Neural-network predictions for known or invented materials (not calculations)

Calculations on monoclinic Pb₂Mg(AsO₃)₂ [C2/m] with ML-r²SCAN yield a m_e* of 0.53 mₑ.